Estimates, from a fitted model

For each compound: ML-estimated bandgap [eV]; ML-estimated average volume per atom [Å³]; ML-estimated Debye temperature [kelvin]; ML-estimated thermal expansion coefficient α [ppm/K]; ML-estimated melting point [kelvin]
PbMnSeF 1.62, 20.2, 178, 16.6, 1100
Cs₂PdBr₀.₃₅F₅.₆₅ 2.44, 20.7, 154, 36.7, 750
La₃AgGeSe₇ 1.98, 25.6, 226, 11.4, 1500
Sn0.7976Ge0.1994Se 0.90, 26.1, 189, 15.4, 900
KInSe₆Sn₂ 1.82, 29.7, 160, 16.1, 910
Cd₄Sb₂Br₃ 1.87, 30.3, 147, 21.0, 770
Ga₀.₉₃In₀.₀₇As₀.₁₇₃Sb₀.₈₂₇ 0.63, 27.8, 271, 6.7, 980
Rb₂SnZnS₄ 3.01, 27.9, 199, 25.7, 1100
Ge3PO5F 4.25, 15.53, 292, 16.3, 870
ScCsSe₂ 2.38, 29.1, 226, 16.9, 1600
MgTe₀.₉₅Se₀.₀₅ 3.43, 32.5, 201, 4.9, 1400
DyRbZnSe₃ 2.49, 28.4, 190, 19.7, 1500
CsPb₂Cl₂.₈Br₂.₂ 4.08, 31.6, 125, 34.9, 740
Ce₀.₃Hf₀.₇O₂ (Fm-3m, No. 225) 3.34, 12.32, 428, 6.5, 2400
CdGa₂Se₁.₉Te₂.₁ 1.96, 28.5, 203, 9.2, 1200
Ba₂YMo₀.₉W₀.₁O₆ 1.13, 14.73, 439, 8.8, 2300
NaIn₀.₀₅Ga₂.₉₅Te₅ 1.47, 30.6, 154, 15.7, 910
NaTa₀.₀₅Sb₀.₉₅S₂ 1.67, 24.1, 218, 24.0, 840
Nd₃AuO₆ 2.51, 14.80, 346, 9.5, 2100
Cu₂Mg₀.₄Cd₀.₆SnS₄ (I-4, No. 82) 1.40, 21.0, 279, 8.9, 1200
P63 AlFe3CoS7 0.53, 17.28, 376, 11.7, 1400
CdGa₄P₄S 2.25, 21.1, 371, 5.5, 1500
CaVNO₆ 3.16, 12.21, 388, 17.0, 1000
RbTe0.96Se0.04Cl3 2.19, 31.9, 151, 37.4, 620
V₁₂F₂₉ 3.69, 12.13, 412, 13.8, 1400
BaNiSeO 0.77, 20.4, 234, 15.5, 1600
SrHo₂Se₄ 2.29, 27.1, 229, 12.4, 1800
LaCd2InTe5 1.16, 32.6, 167, 12.2, 1200
Ag₀.₉₂Na₀.₀₈AlSe₂ 2.60, 24.0, 208, 7.5, 1200
Ho₆Sn₂Pt₄S₂₁ 1.34, 20.7, 260, 10.6, 1400
Fe₀.₀₉Co₀.₉₁Se 0.62, 16.77, 266, 13.1, 1200
TiGaIrOs 0.26, 14.11, 387, 7.7, 2200